Estimates for ideal, clean interfaces

compound	functional	remark	result
Pnma TiSi(001) grown on Pm$\bar{3}$m NdCd(110)	ML-predicted r²SCAN+rVV10	-	work of separation per unit area 2.24 J/m²
P4$_2$/mnm MoO$_2$(100) grown on Cmcm CrB(010)	ML-predicted r²SCAN+rVV10	-	work of separation per unit area 2.85 J/m²
Pnma PbBr$_2$(001) grown on I4/mmm Th$_2$N$_2$Te(101)	ML-predicted r²SCAN+rVV10	-	work of separation per unit area 0.68 J/m²
Pmmn CuTe(001) grown on Fm$\bar{3}$m HfC(100)	ML-predicted r²SCAN+rVV10	-	work of separation per unit area 0.77 J/m²
C2/m In$_2$Ge$_2$O$_7$(010) grown on P3$_1$21 Se(10$\bar{1}$0)	ML-predicted r²SCAN+rVV10	-	work of separation per unit area 0.54 J/m²
Pnma Ni$_2$Si(001) grown on I4/mcm Co$_2$B(110)	ML-predicted r²SCAN+rVV10	-	work of separation per unit area 4.95 J/m²
Cmcm BaPdS$_2$(110) grown on R$\bar{3}$m SrUO$_4$(01$\bar{1}$2)	ML-predicted r²SCAN+rVV10	-	work of separation per unit area 0.71 J/m²
F$\bar{4}$3m AlP(110) grown on R$\bar{3}$m NaHoS$_2$(10$\bar{1}$4)	ML-predicted r²SCAN+rVV10	-	work of separation per unit area 0.84 J/m²
I4/mmm SrGa4(101) on F-43m ScNiSb(110)	ML-predicted r²SCAN+rVV10	this method failed a lab check: work of separation	work of separation per unit area 1.76 J/m²
P6$_3$/mmc Ti(0001) grown on Fd$\bar{3}$m YRh$_2$(111)	ML-predicted r²SCAN+rVV10	-	work of separation per unit area 3.79 J/m²
P4$_2$/mnm Ti$_2$N(110) grown on Pnma TlF$_3$(010)	ML-predicted r²SCAN+rVV10	this method failed a lab check: work of separation	work of separation per unit area 7.58 J/m²
Fm-3m NiSi2(110) on Fm-3m PtSn2(111)	ML-predicted r²SCAN+rVV10	-	work of separation per unit area 1.27 J/m²
Fd$\bar{3}$m TiW(110) [bcc (110)] grown on I$\bar{4}$ Ni$_3$P(110)	ML-predicted r²SCAN+rVV10	-	work of separation per unit area 4.25 J/m²
Fm-3m ZrN(100) on I-43d Cu15Si4(110)	ML-predicted r²SCAN+rVV10	-	work of separation per unit area 2.37 J/m²
Pm-3m HoMg(100) on I4/mcm Cr5B3(001)	ML-predicted r²SCAN+rVV10	-	work of separation per unit area 4.33 J/m²
Sc(0001)/NbSi$_2$(0001)	ML-predicted r²SCAN+rVV10	this method has passed no lab check, and failed one on pairs that react	interface separation energy 3.79 J/m²
P4/mbm Mo$_3$B$_2$(100) grown on Im$\bar{3}$m Fe(110)	ML-predicted r²SCAN+rVV10	-	work of separation per unit area 4.86 J/m²
P6/mmm LaZn5(10-10) on Pm-3m ZrRu(100)	ML-predicted r²SCAN+rVV10	-	work of separation per unit area 3.93 J/m²
Pbcn V$_2$C(111) grown on I4/mmm Mn$_2$Au(001)	ML-predicted r²SCAN+rVV10	-	work of separation per unit area 4.08 J/m²
Pm-3m ErMg(100) on F-43m AlAs(100)	ML-predicted r²SCAN+rVV10	this method failed a lab check: work of separation	work of separation per unit area 2.68 J/m²
Pmmn RuB$_2$(110) grown on Pm$\bar{3}$m ScPt$_3$(110)	ML-predicted r²SCAN+rVV10	-	work of separation per unit area 4.45 J/m²
P4$_2$/mnm ZnF$_2$(100) grown on Cmce P(010)	ML-predicted r²SCAN+rVV10	-	work of separation per unit area 0.32 J/m²
I4$_1$md TaP(103) grown on P4$_2$/mnm ZnF$_2$(100)	ML-predicted r²SCAN+rVV10	this method failed a lab check: work of separation	work of separation per unit area 0.98 J/m²
P$\bar{6}$m2 WC(10$\bar{1}$0) grown on Fd$\bar{3}$m MgAl$_2$O$_4$(100)	ML-predicted r²SCAN+rVV10	this method failed a lab check: work of separation	work of separation per unit area 1.38 J/m²